Estimated by a model fitted to DFT

Q: What does estimated HSE06 give for interstitial cobalt diffusion in zinc-blende AlAs (1+ charge state)?
A: The migration barrier is 0.68 eV.

Task: estimate the surrogate r2SCAN result for interstitial tungsten diffusion in zinc-blende InP (2+ charge state).
Answer: migration barrier 1.31 eV

Task: estimate the surrogate r2SCAN result for Cr migration by the interstitial mechanism in CdTe [F-43m] (zinc-blende, charge +2).
Answer: migration barrier 0.66 eV

Q: What does ML-predicted r2SCAN give for Cr migration by the interstitial mechanism in GeO2 [P42/mnm] (rutile, charge +2)?
A: The migration barrier is 0.95 eV.